crystal & symmetry & functional & low-frequency dielectric constant \\
\hline
Mg$_2$CdV$_2$O$_8$ (magnesium cadmium vanadium oxide) & P2$_1$ & ML-r2SCAN and r2SCAN+rVV10 & 9.6 \\